Crystal & Space group & Theory & Spontaneous magnetization [T] \\
\hline
Ga13Fe9Pt3Rh2 & P4/mmm & ML-r2SCAN meta-GGA & 0.01 \\
Ac3Mn2CuO9 & P-31m & ML-r2SCAN meta-GGA & 0.41 \\
Na2FeScO4 & Imma & ML-r2SCAN+U & 0.00 \\
CoGe3 & Cmce & ML-r2SCAN meta-GGA & 0.01 \\
MnCoPtSn & P4/nmm & ML-r2SCAN meta-GGA & 1.05 \\
LiFe3O2F6 & P-3m1 & ML-r2SCAN+U+rVV10 & 0.00 \\
FeRu2(P2O7)2 & P-1 & ML-r2SCAN meta-GGA & 0.08 \\
In2IrO6 & P42/mnm & ML-r2SCAN+rVV10 & 0.00 \\